| Formula | Space group | Method | Estimated min. direct gap [eV] |
|---|---|---|---|
| HgScInS$_4$ | Imma | ML-DFT-HSE06 | 1.6 |